- Zr4MgAs5 [I4/m, no. 87], neutral As monovacancy, As-rich: ML-r2SCAN defect formation energy 3.4 eV
- Al2CuLiTe4 [P21/m, no. 11], neutral Te monovacancy, Te-rich: ML-r²SCAN+rVV10 defect formation energy 2.7 eV
- LuCr4Al8 [I4/mmm], neutral Lu vacancy, Lu-rich: ML-r2SCAN defect formation energy 3.4 eV
- PdTe4 [P1, no. 1], neutral Pd monovacancy, Pd-rich: ML-r2SCAN defect formation energy 1.5 eV
- ZrHfGe2 [Pnma, no. 62], neutral Hf monovacancy, Hf-rich: ML-r2SCAN defect formation energy 2.8 eV
- WAgAsO6 [P-31c, no. 163], neutral O monovacancy, O-rich: ML-r²SCAN+U defect formation energy 2.7 eV
- Ga2SbP [P-4m2], neutral Sb vacancy, Sb-rich: ML-r²SCAN+rVV10 defect formation energy 2.6 eV
- Cu3PdZr4 [Pmm2, no. 25], neutral Pd monovacancy, Pd-rich: ML-r2SCAN defect formation energy 2.7 eV
- Rh3Co3Mo2 [P-6m2, no. 187], neutral Rh monovacancy, Rh-rich: ML-r2SCAN defect formation energy 2.4 eV
- Hf3AuCN [P4/mmm], neutral N vacancy, N-rich: ML-r2SCAN defect formation energy 3.8 eV
- AgAlO2 [R-3m], neutral O vacancy, O-rich: ML-r2SCAN defect formation energy 5.0 eV
- HfNiLa2O6 [P21/c, no. 14], neutral O monovacancy, O-rich: ML-r²SCAN+U defect formation energy 6.4 eV